Calculated results with some random noise added

1. monoclinic HfO2 (space group P21/c), Nb on the Hf sublattice next to substitutional Si on the Hf site: approximate HSE06 thermodynamic +2/+1 level above the valence band 0.6 eV